Estimates, from a fitted model

For each compound: ML-estimated Debye temperature [K]; ML-estimated linear thermal expansion coefficient [ppm/K]; ML-estimated mean atomic volume [Å³ per atom]; ML-estimated bulk modulus [GPa]; ML-estimated indentation hardness [GPa]
Y3Co4Mg13 = 357, 16.4, 20.8, 57, 3.3
sodium rhodium iodide Na3Rh2I9 = 118, 31.5, 34.7, 14.6, 0.78
PrCo1.78As1.98P0.02 = 308, 16.0, 17.01, 81, 4.9
Ca-Rh-Bi compound CaRh2Bi2 = 170, 14.9, 22.0, 81, 2.9
SrCu2As1.3Sb0.7 (I4/mmm) = 234, 18.5, 20.2, 63, 2.5
Er-Cd-Pt compound ErCdPt4 = 241, 10.0, 17.44, 183, 5.3
ErSbIr = 235, 10.3, 20.9, 137, 5.3
Zr-Al-Os compound ZrAl2Os2 = 341, 7.0, 16.05, 193, 9
TaCoSi = 477, 7.9, 13.30, 235, 12
palladium nitride PdN12 = 206, 29.2, 14.84, 9.1, 1.6
Ru3Si0.85Ge0.15 = 401, 8.9, 13.28, 275, 8
Ni2Si0.2Ca0.8 = 355, 14.0, 14.74, 114, 6.0
Ta-Pt compound Ta0.1Pt0.9 = 249, 8.9, 15.17, 276, 2.4
Mo(TeO4)2 = 317, 10.8, 13.80, 49.4, 5.1
Er-Ga-Ni compound ErGa5Ni = 329, 15.6, 17.07, 93, 3.8
Sc7Ta3 (I-43m) = 269, 9.2, 22.3, 80, 2.3